None of the values below was calculated or measured; each is a machine-learned estimate of what the named method would yield. Some random noise has been added.

At the ML-predicted HSE06 level, the total binding energy (neutral cluster relative to all its separate neutral parts, positive if bound) for a vacancy with two Sn and two Bi on neighbouring lattice sites in silicon is 5.42 eV.
This section concerns a pair of adjacent defects in silicon comprising Cu occupying one Si site and a single N interstitial, whose pair binding energy (neutral charge states, negative if unbound) in ML-predicted HSE06 is 1.2 eV.
In the case of C at an interstitial site added to the Te2V cluster in Ge (Fd-3m) (remark: all defects neutral), the stepwise interstitial binding energy from ML-predicted HSE06 is 2.1 eV.
The overall binding energy that ML-predicted HSE06 assigns to a vacant site bordered by one Mg and three C in substitutional positions in germanium (remark: all defects neutral) is 3.0 eV.
ML-predicted HSE06 binding energy (drop in energy from two distant neutral defects to one neutral pair) for substitutional Ta on the Ge site with an interstitial Ta atom as its nearest neighbour in SiGe, ordered as zinc blende (the real alloy is random): 1.5 eV.
The table lists the ML-predicted HSE06 complex binding energy (sum of the two neutral formation energies minus that of the neutral pair) for the C interstitial and one H atom in place of a host Ge atom side by side in SiGe, ordered as zinc blende (the real alloy is random) as 3.6 eV.
The ML-predicted HSE06 number for the total binding energy of the Se3V complex in Ge (Fd-3m) (remark: all defects neutral) is 6.7 eV.
